A fitted model's guesses

1. scandium platinum boride ScPt3B (P4/nmm): ML-r²SCAN bulk modulus B 214 GPa
2. titanium tungsten oxide TiWO5 (P2_1/c), (011) slab: ML-r²SCAN ionization potential 8.40 eV
3. Ca3GeS4 (Pm): ML-r²SCAN G-modulus 34.0 GPa
4. Au3BeMn2Y2Ca (P4/mmm): ML-HSE predicted band gap 0.00 eV
5. Ni5B2P (101) (I4/mcm): ML-r²SCAN surface energy σ 1.84 J/m2
6. ZrNi3/ZnO(000-1) interface: ML-r²SCAN interfacial energy -1.31 J/m2
7. InAsP (P content 81.25%)/In0.0625Al0.875Ga0.0625As heterostructure, (001) orientation, at the in-plane lattice constant of InP: ML-HSE06 with spin–orbit coupling (remark: this method failed a lab check) conduction-band edge of the second layer above that of the first layer 0.49 eV
8. Mo3Ge/ZnO(0001) interface: ML-r2SCAN with HSE06 band edges (remark: this method failed a lab check) n-type Schottky barrier -0.24 eV
9. Mo(111)–single-layer ZrS3 interface: ML-r2SCAN+rVV10 work per unit area to rigidly separate the interface 5.17 J/m2
10. Al0.1875Ga0.8125As0.6875P0.3125/In0.3125Al0.6875As0.375P0.625 heterostructure, (001) orientation, at the in-plane lattice constant of GaAs: ML-HSE06 with spin–orbit coupling (remark: this method failed a lab check) valence-band edge of the first layer above that of the second layer 0.43 eV
11. Na2BiSbS4 (P2/m), interstitial H: an ML model of the study of a defect (r2SCAN, against HSE06's band edges) (remark: further charges may be stable) ΔHf of the defect at EF = E_VBM + Eg/2 in its most favorable growth limit 1.11 eV
12. melt-quenched amorphous Al-Si-Sr-O-N (cation ratio Al:Si:Sr = 36:33:31, N/(N+O) = 0.18): ML-r²SCAN (remark: a learned potential made the glass) predicted electronic band gap taking tail states into account 3.26 eV